Learned estimates of DFT results for materials that may not exist (not calculations):

[ML-r²SCAN] 3C-silver, dilute Sn solute: enthalpy of dissolution of the solute from its elemental form = 0.04 eV
[ML-r²SCAN] face-centered cubic palladium, dilute Ag solute: enthalpy of dissolution of the solute from its elemental form = -0.01 eV
[ML-r²SCAN] Hf (hafnium) (P6_3/mmc, #194), dilute Mn solute: enthalpy of dissolution of the solute from its elemental form = 0.42 eV
[ML-r²SCAN] Ti (titanium) (P6_3/mmc, #194), dilute Fe solute: enthalpy of dissolution of the solute from its elemental form = 0.63 eV
[ML-r²SCAN] bcc vanadium, dilute La solute: enthalpy of dissolution of the solute from its elemental form = 3.38 eV
[ML-r²SCAN] Mo (Im-3m), dilute Cu solute: enthalpy of dissolution of the solute from its elemental form = 1.12 eV
[ML-r²SCAN] Sn (I41/amd), dilute Pd solute: enthalpy of dissolution of the solute from its elemental form = -0.49 eV
[ML-r²SCAN] bcc rhodium metal, dilute Ru solute: enthalpy of dissolution of the solute from its elemental form = 0.14 eV